Estimates, from a fitted model

# ML-estimated band gap [electron volts]; ML-estimated fusion temperature [kelvins]; ML-estimated Debye characteristic temperature [K]; ML-estimated Young's modulus [GPa]
MgAl2S3.94Sc0.06, 4.08, 1502, 440, 90
Ga0.1Sn0.9S (Pnma), 1.17, 961, 225, 46
K4ZnSb1.2P0.8, 1.44, 944, 174, 19
IrH2O3, 1.25, 918, 377, 120
Cs3Mg2Br7, 6.02, 796, 142, 20
Rb1.56Ni1.21Ti6.79O16, 2.45, 1734, 517, 160
BaBi2I2Cl6, 2.57, 700, 139, 23
CdAg2GeTe4, 0.73, 913, 162, 39
CsAu9(Cd2Se9)2, 1.17, 876, 146, 36
W3P2O11, 1.53, 1460, 398, 150
Cd0.08Zn0.92O, 3.00, 1921, 405, 110
K2Zn3Te0.75S3.25, 3.15, 1307, 240, 45
Ho2Mn3Sb4S12, 1.20, 1152, 247, 57
Rb2ZnGe3Se8, 2.27, 901, 173, 29
Fe(BrO3)3, 2.47, 577, 266, 45
K4(ZrS5)3, 2.43, 1077, 258, 40
Lu2.94B0.06Bi5O12, 3.10, 1492, 275, 110
Ge0.1Pb0.9Se0.8O0.2, 0.54, 1084, 165, 57
Rb5HoCd2Sn2Se10, 2.13, 1108, 160, 30
RbPb0.46Ba0.54I3, 2.85, 807, 106, 16
Cu1.62Ag0.18Se, 1.10, 1153, 206, 51
La2Co1.95Mg0.05Se2O3, 1.43, 1753, 285, 110
Sr0.31Ca0.69MnO3, 1.47, 1883, 604, 250
K0.75Tl2.25V5O14, 2.30, 974, 281, 53
Cs2ZrH6, 3.93, 910, 213, 28
Er2GeSe5, 1.37, 1472, 231, 71
NaZnAsSe3 (C2/c), 1.98, 793, 190, 34
Ba4InAgTe6, 1.59, 1391, 171, 46
Fe0.9Zn0.1SiN2, 2.41, 1920, 681, 250
Mg3As1.4Sb0.6, 1.02, 1477, 288, 56
BaFe0.04Cu0.96TeF, 2.07, 1335, 207, 53
Al2Li2GeS6 (Cc), 3.81, 1165, 349, 51